Estimated by a model fitted to DFT

CoAl (110) coating on Ca-terminated CaZrO3 (010) (orthorhombic perovskite type) | estimated r2SCAN+rVV10 (remark: this method failed a lab check: a work of adhesion's change between two substrates) | work of separation W_sep 1.01 J/m^2
film of CaSb2O6 (10-11) on TiCoSb (110) | estimated r2SCAN+rVV10 | work of separation W_sep 2.08 J/m^2
R-3m Y2C(10-14) on Pm-3m RuAl(111) | estimated r2SCAN+rVV10 | work of separation W_sep 3.82 J/m^2
P6222 TaGe2(10-10) on Pm-3m TmAu(110) | estimated r2SCAN+rVV10 | work of separation W_sep 2.83 J/m^2
film of LuMg (110) on Ta2N (0001) | estimated r2SCAN+rVV10 | work of separation W_sep 3.84 J/m^2
film of Pm (0001) on HfSiO4 (101) | estimated r2SCAN+rVV10 (remark: this method failed a lab check: work of separation) | work of separation W_sep 1.69 J/m^2
film of La2BiO2 (103) on RuO2 (100) | estimated r2SCAN+rVV10 | work of separation W_sep 2.05 J/m^2
film of RuAl (111) on TlBiS2 (10-11) | estimated r2SCAN+rVV10 (remark: this method failed a lab check: work of separation) | work of separation W_sep 2.27 J/m^2
film of YGa2 (0001) on Ni3B (010) | estimated r2SCAN+rVV10 | work of separation W_sep 3.71 J/m^2
film of TaP (001) on YSi (010) | estimated r2SCAN+rVV10 | work of separation W_sep 2.83 J/m^2
film of NbIr (101) on Ta2C (01-11) | estimated r2SCAN+rVV10 | work of separation W_sep 4.35 J/m^2
film of BaTiF6 (10-10) on MgS (100) | estimated r2SCAN+rVV10 | work of separation W_sep 0.5 J/m^2